Machine-learning estimates, not calculations

With surrogate HSE06, we obtain for Ni substituting for Hf and the C interstitial side by side in monoclinic HfO2 a neutral-state association energy of 5.47 eV.
Calculations on the nearest-neighbour pair of a single Cu interstitial and Pt occupying one Si site in diamond cubic Si in Fd-3m with ML-predicted HSE06 yield a pair binding energy at total charge 0 of 0.85 eV.
Calculations on a complex of the As_C substitutional defect and the Ru_C substitutional defect at nearest-neighbour separation in 4H-SiC in P63mc with surrogate HSE06 yield a charge-conserving binding energy for As_C(+1) + Ru_C(-1) + e⁻ → As_C–Ru_C(-1) of 0.44 eV.